# Surrogate-model predictions for real and hypothetical materials

According to ML-HSE06 + SOC, the InP–MgS0.1875Se0.8125 heterointerface, (001) orientation, at the in-plane lattice constant of AlSb (remark: this method failed a lab check) has a conduction band lineup (MgS0.1875Se0.8125 measured from InP) of 0.9 eV.